Predictions of a model fitted to DFT (not simulated directly).

Calculations on a TiCu/diamond(110) Schottky junction with ML-r²SCAN yield an interface energy of 2.4 J/m².
Calculations on a platinum monobismuthide/cadmium selenide (0001) Schottky junction with ML-r²SCAN yield an interface energy of 0.5 J/m².
Calculations on a Pd₅B₂/zinc telluride (001) Schottky junction with ML-r²SCAN yield an interface energy of 0.7 J/m².
With ML-r²SCAN, we obtain for a V₂Ga₅/silicon(100) Schottky junction an interface energy of 1.1 J/m².
Calculations on Ni2B on AlGaAs2(001) with ML-r²SCAN yield an interface energy of 1.4 J/m².
With ML-r²SCAN, we obtain for Hf2Cu on InP(001) an interface energy of -0.7 J/m².
Calculations on a Nb₃Rh/aluminum nitride (0001̄) Schottky junction with ML-r²SCAN yield an interface energy of 2.4 J/m².
With ML-r²SCAN, we obtain for a TiFe₂/diamond(111) Schottky junction an interface energy of 3.6 J/m².